| formula | space group | functional | estimated bandgap energy [eV] |
|---|---|---|---|
| Zn4Ca | Cmcm, #63 | ML-r2SCAN | 0.00 |